BaHg(NO2)3 (R3), antisite mercury on the barium sublattice; ML-HSE (remark: further charges may be stable); trap level Et − Ev (-/0) 2.30 eV